Machine-learning estimates, not calculations

HfO2 in Pca21, extra, interstitial H atom beside a Co interstitial by ML-HSE06 -> binding energy for Co_i(-1) + H_i(-1) → Co_i–H_i(-2) 0.37 eV
4H-SiC, single Sb atom replacing C with Mg substituting for C as its nearest neighbour by ML-estimated HSE06 -> binding energy evaluated at mid-gap 0.92 eV
wurtzite AlN, first-neighbour pair formed by Y substituting for Al and the As-on-N substitution by estimated HSE06 -> binding energy of the +4 complex 0.96 eV
α-GaN, Ga interstitial beside an I_N substitution by estimated HSE06 -> fixed-charge binding energy for I_N(0) + Ga_i(+1) → I_N–Ga_i(+1) 0.52 eV